Q: What does ML-r2SCAN give for Ag2AuAsS4 [I-4, no. 82]?
A: The hole mass is 0.86 m_e.

Q: What does ML-r2SCAN give for amorphous Al40Zr35Ti25 oxynitride with 16% N (remark: a learned potential made the glass)?
A: The static dielectric constant is 19.6.

Task: estimate the ML-r2SCAN result for Y2Sc3Nb7C10 [R3m, no. 160].
Answer: formation energy -0.66 eV/atom

Task: estimate the ML-r2SCAN with HSE06's shift result for amorphous Cu69Ta31 oxide (remark: a learned potential made the glass; this method failed a lab check).
Answer: estimated Tauc gap 3.89 eV

Task: estimate the ML-r2SCAN+rVV10 result for KAs2Te4 [P-1, no. 2].
Answer: shear modulus 8.0 GPa

Task: estimate the ML-r2SCAN+rVV10 result for monolayer WSSe (S side down) on Zn(0001).
Answer: unrelaxed work of separation 0.45 J/m²

Task: estimate the ML-r2SCAN+rVV10 with HSE06 band edges result for NbP(101) on top of La2SiO5(010) (remark: this method failed a lab check).
Answer: electron barrier 2.39 eV

Task: estimate the ML-r2SCAN result for a (1 0 0)-oriented NaErTi2Te6 surface [Pmn21, no. 31].
Answer: surface energy 0.20 J/m2

Task: estimate the ML-r2SCAN+rVV10 result for Bi4HfBr4 [P4/ncc, no. 130].
Answer: formation energy -0.71 eV/atom

Q: What does ML-r2SCAN give for a TcNi gate on a-HfO2 (remark: a learned potential made the glass)?
A: The unrelaxed work of separation is 2.21 J/m².

Task: estimate the ML-HSE06 result for SrCaZnP21 [C2/m, no. 12].
Answer: formation energy -0.25 eV/atom

Task: estimate the ML-r2SCAN result for Mg2LaNbO6 [C2/m].
Answer: bulk modulus 138 GPa

Q: What does ML-r2SCAN give for Tm2Al3Zn8Fe3Au3 [R-3m, no. 166]?
A: The resistivity at 300 K is 57 μΩ cm.

Task: estimate the ML-r2SCAN result for Ta0.73B0.17Ge0.1O2.28 glass (remark: a learned potential made the glass).
Answer: static dielectric constant 14.7

Task: estimate the ML-r2SCAN+D3 result for amorphous Ge27Si9Se33Te31 (remark: a learned potential made the glass).
Answer: estimated gap without tail states 1.25 eV

Task: estimate the ML-PBEsol result for CaAg4Zn2 [I4/mmm, no. 139].
Answer: resistivity at 300 K 10.5 μΩ cm

Q: What does ML-r2SCAN+U+rVV10 give for NiPd2O5 [Pmn21, no. 31]?
A: The formation energy is -0.68 eV/atom.

Task: estimate the ML-r2SCAN result for Ta3NiB3 [C2/m].
Answer: shear modulus 199 GPa

Q: What does ML-r2SCAN+rVV10 with HSE06 band edges give for NbRh3(100) on top of cubic PbTiO3(100) (remark: this method failed a lab check)?
A: The electron barrier is 0.23 eV.

Task: estimate the ML-r2SCAN+rVV10 with HSE06 band edges result for the K(110)/PbWO4(101) interface.
Answer: electron barrier 0.59 eV

Task: estimate the ML-r2SCAN result for MgRhIrZn [C2221, no. 20].
Answer: plasma frequency 5.78 eV

Task: estimate the ML-r2SCAN+rVV10 result for Ge2AsTe4 [C2/m, no. 12].
Answer: plasma frequency 3.33 eV

Q: What does ML-r2SCAN give for Cr on 4H-SiC(000-1)?
A: The interface energy is 2.40 J/m².

Q: What does ML-r2SCAN+U+rVV10 give for Li2Sc5Ag3O10 [R-3m, no. 166]?
A: The estimated band gap is 3.05 eV.

Q: What does ML-r2SCAN+rVV10 give for C13H18ClNO2S [P-1, no. 2]?
A: The electron effective mass is 7.3 m_e.

Task: estimate the ML-r2SCAN result for SrRh3P2 [P6/mmm].
Answer: plasma frequency 4.23 eV

Q: What does ML-r2SCAN give for barium ytterbium niobate (Ba2YbNbO6) [P2/c, no. 13]?
A: The shear modulus is 70 GPa.

Task: estimate the ML-r2SCAN result for a (0 0 1)-oriented Ti3WGe4Sb4 surface [P4/nmm, no. 129].
Answer: work function 4.82 eV

Q: What does ML-r2SCAN with HSE06 band edges give for P_i in SrAgP [P63/mmc, no. 194] (in the growth that favours it most) (remark: further charges may be stable)?
A: The formation energy with Fermi level in mid gap is 0.93 eV.

Task: estimate the ML-HSE06 with spin–orbit coupling result for the GaP0.3125As0.6875/In0.1875Ga0.8125As0.875P0.125 heterojunction, coherently strained to (001)-oriented Si0.375Ge0.625 (remark: this method failed a lab check).
Answer: hole barrier from the first layer into the second -0.18 eV

Task: estimate the ML-r2SCAN result for the (100) surface of TlBaVO4 [Pnma].
Answer: ionization potential 5.62 eV

Task: estimate the ML-r2SCAN result for Sc6CoNi9Ge8 [P-43m, no. 215].
Answer: bulk modulus 136 GPa